double-layer MgIn2Te4 / ML-r²SCAN+rVV10 (remark: this method failed a lab check) / W_sep: 0.241 J/m²
La4SnBiN [Cmcm, No. 63] / ML-r²SCAN+rVV10 / E_form: -1.15 eV/atom
Rb2Na4La5Ge37 [Fd-3m, No. 227] / ML-r²SCAN / shear modulus μ: 37.6 GPa
Zn4O(AsO4)2 [P21/c], N on O's site / ML-r²SCAN with HSE06 band edges (remark: further charges may be stable) / trap level Et − Ev (0/-1): 1.57 eV
SiO2/HfO2 (amorphous, oxide dipole layer with Bi/Yb = 50/50) / ML-r²SCAN (remark: a learned potential made the glass; this method failed a lab check; the HfO2 is largely crystalline) / threshold voltage shift: -0.540 V
cubic PtIn2(111)/orthorhombic Cu2MgSiS4(010) stack / ML-r²SCAN+rVV10 (remark: this method failed a lab check) / ideal work of separation: 0.55 J/m²
KCuI2Br6 [P-1, No. 2] / ML-HSE / predicted electronic band gap: 1.17 eV
Ti3Nb4Ga3N6(1 0 0) surface [P42nm, No. 102] / ML-r²SCAN / surface energy: 1.71 J/m²
CoAl(110)/AlN(10−10) / ML-r²SCAN+rVV10 with HSE06 band edges / ΦBn: 3.07 eV
ZrMo2O8 [P-3m1] / ML-r²SCAN+rVV10, without spin-orbit coupling, over all directions / me*: 0.97 m0
a-SiO2/a-HfO2 heterostructure with a ternary oxide interlayer of 50 cation% Mg and 50 cation% Zr at a cation sheet density of 3.6×10¹⁴ cm⁻² / ML-r²SCAN (remark: a learned potential made the glass; this method failed a lab check; the HfO2 is largely crystalline) / threshold voltage shift: -0.186 V
La2Al3Ge(20-25) surface [R-3m, No. 166] / ML-r²SCAN / WF: 3.04 eV